According to ML-r²SCAN+rVV10, Ba6Si3Ni4Ge4As13 (I-4) has a shear modulus of 33 GPa.

At the ML-DFT-r2SCAN level, K₂Se (#225) shows a shear modulus of 9 GPa.

According to ML-DFT-r2SCAN, Th₃PuN₆ (#2) has a shear modulus of 63 GPa.

At the ML-r²SCAN+rVV10 level, CuClF (#129) shows a shear modulus of 17 GPa.